Estimated by a model fitted to DFT

According to ML-predicted r2SCAN meta-GGA, Co migration by the vacancy mechanism in TiSi2 (Fddd) (C54, on Si's site, paired with a vacancy of Si) has a migration barrier of 1.28 eV.

At the estimated HSE06 hybrid DFT level, C on Al's site next to interstitial Be in alpha-Al2O3 (R-3c) shows a binding energy for C(Al)[-2] + Be(i)[0] -> (C(Al)-Be(i))[-2] (positive means attraction) of 4.83 eV.

At the ML-estimated r2SCAN meta-GGA level, O migration by the interstitial mechanism in MoS2 (P63/mmc) (bulk 2H, charge -2) shows a migration barrier of 1.49 eV.

According to ML-HSE06 hybrid DFT, Bi(i) migration in gallia (C2/m, #12) (β-phase, q = +3) has a migration barrier of 1.49 eV.

At the ML-HSE06 hybrid DFT level, P on O's site next to Sn on Ga's site in InGaZnO4 (P2/m) (an ordered alloy) shows a binding energy for neutral defects (positive means attraction) of 1.66 eV.

At the surrogate HSE06 hybrid DFT level, As-site N next to Ga-site Zr (N(As)–Zr(Ga)) in gallium(III) arsenide (remark: shallow levels aren't counted) shows a (+1/0) charge transition level above the VBM of 1.2 eV.

According to ML-estimated r2SCAN meta-GGA, Zr(i) migration in zinc(II) sulfide (F-43m, #216) (zinc-blende, q = +2) has a migration barrier of 1.35 eV.

At the estimated HSE06 hybrid DFT level, Zn-site Fe next to Zn-site Si (Fe(Zn)–Si(Zn)) in zinc(II) oxide (remark: shallow levels aren't counted) shows a (+3/+2) charge transition level above the VBM of 0.82 eV.

At the ML-estimated r2SCAN meta-GGA level, vacancy-assisted diffusion of substitutional W on In sites in indium sesquioxide (Ia-3, #206) (bixbyite, q = 0) shows a migration barrier of 3.09 eV.

According to ML-estimated HSE06 hybrid DFT, Re on Zr's site next to Si on Hf's site in HfZrO4 (Pc) (an ordered alloy) has a binding energy for Re(Zr)[+1] + Si(Hf)[0] -> (Re(Zr)-Si(Hf))[+1] (positive means attraction) of 0.28 eV.

At the surrogate HSE06 hybrid DFT level, Ge on In's site next to Zn on In's site in zinc-blende InP (F-43m) shows a binding energy for Ge(In)[+1] + Zn(In)[-1] -> (Ge(In)-Zn(In))[0] (positive means attraction) of 0.28 eV.

At the ML-estimated HSE06 hybrid DFT level, Si-site Mn next to Si-site Ti (Mn(Si)–Ti(Si)) in zirconium orthosilicate (I41/amd, #141) shows a binding energy for Mn(Si)[+3] + Ti(Si)[0] -> (Mn(Si)-Ti(Si))[+3] (positive means attraction) of 0.04 eV.

According to surrogate HSE06 hybrid DFT, C(i) migration in germanium oxide (P42/mnm, #136) (rutile, q = -2) has a migration barrier of 1.82 eV.

At the surrogate HSE06 hybrid DFT level, C(i) migration in magnesia (q = -2) shows a migration barrier of 2.19 eV.

According to ML-estimated HSE06 hybrid DFT, O-site Cl next to Y-site Na (Cl(O)–Na(Y)) in cubic yttrium(III) oxide (remark: shallow levels aren't counted) has a (-1/-2) charge transition level above the VBM of 5.58 eV.

At the ML-estimated HSE06 hybrid DFT level, a substitutional B impurity next to Mn at an interstitial site (B(Ge)–Mn(i)) in germanium shows a binding energy for B(Ge)[-1] + Mn(i)[+2] -> (B(Ge)-Mn(i))[+1] (positive means attraction) of 0.7 eV.